A machine-learned model estimated all of the following values to approximate the stated functional; they are not calculations or measurements. Some random noise has been added.

Checked the ML-HSE06 pair binding energy (energy of the isolated neutral defects minus that of the neutral pair) for bulk 2H-MoS2 with the Mo interstitial sitting right next to the Ru_i defect and got 0.7 eV.
The ML-r2SCAN+rVV10 interfacial work of separation (both surfaces relaxed, impurity retained by the one that binds it more strongly) for the In(101)-on-lithium niobate-type LiNbO3(11-20) interface carrying 11.6 B atoms per square nanometre (remark: this method failed a lab check: a work of adhesion's change between two substrates) is 0.4 J/m2.
Method: ML-HSE06; property: binding energy (drop in energy from two distant neutral defects to one neutral pair); structure: the As-on-Ti substitution with an interstitial Cu atom as its nearest neighbour in TiO2 (P42/mnm); value: 0.7 eV.
With the ML-r2SCAN+rVV10 functional, the relaxed work of separation for Co(0001) on baddeleyite-type HfO2(111) with C at 0.56 monolayer coverage between them (remark: this method failed a lab check: a work of adhesion's change between two substrates) works out to 1.3 J/m2.
